Estimated by a model fitted to DFT

Calculations on the Li interstitial next to the Co_i defect in wurtzite GaN with estimated HSE06 (remark: shallow levels aren't counted) yield a +3/+2 transition level relative to the CBM (downward) of 2.33 eV. Calculations on one Na atom in an interstitial position immediately neighbouring Be substituting for In in bixbyite In2O3 (Ia-3) with surrogate HSE06 (remark: shallow levels aren't counted) yield a +1/0 thermodynamic level below the CBM of 1.83 eV. With surrogate HSE06, we obtain for the Ti_Ga-Li_i complex in beta-Ga2O3 (remark: shallow levels aren't counted) a CBM-referenced depth of ε(+2/+1) of 1.07 eV. Calculations on B on C's site next to interstitial Cl in C (Fd-3m) with ML-HSE06 (remark: shallow levels aren't counted) yield a 0/-1 transition level relative to the CBM (downward) of 1.01 eV. With ML-estimated HSE06, we obtain for the Cu_Zn-Cr_i pair in zinc-blende ZnSe (F-43m) (remark: shallow levels aren't counted) a +1/0 transition level relative to the CBM (downward) of 1.43 eV. Calculations on N occupying one O site directly beside a single S atom replacing O in α-Al2O3 with ML-estimated HSE06 (remark: shallow levels aren't counted) yield a E_C − ε(+5/+4) of 7.81 eV. Calculations on the As_Si-Na_i complex in α-quartz SiO2 (P3221) with ML-estimated HSE06 (remark: shallow levels aren't counted) yield a +2/+1 transition level relative to the CBM (downward) of 4.92 eV. With estimated HSE06, we obtain for vanadium at an interstitial site next to silver replacing boron in hexagonal BN (remark: shallow levels aren't counted) a (0/-1) defect level below the bottom of the conduction band of 2.59 eV. Calculations on the first-neighbour pair formed by the V_Al defect and Li on the Al sublattice in wurtzite AlN with surrogate HSE06 (remark: shallow levels aren't counted) yield an energy of the -3/-4 transition below the conduction band bottom of 2.42 eV. Calculations on substitutional Mo on the Zn site paired with Cl substituting for O at nearest-neighbour distance in B4 ZnO with surrogate HSE06 (remark: shallow levels aren't counted) yield a charge transition level (+4/+3) below the conduction band minimum of 2.07 eV.